According to ML-r²SCAN with HSE06 band edges, aluminum substituting for zinc (Al<sub>Zn</sub>) in tetragonal Zn<sub>2</sub>SiO<sub>4</sub> [I-42d, tetragonal] (in the growth regime where the defect forms most readily) (remark: further charges may be stable) has a formation energy at the VBM for charge state +1 of -2.9 eV.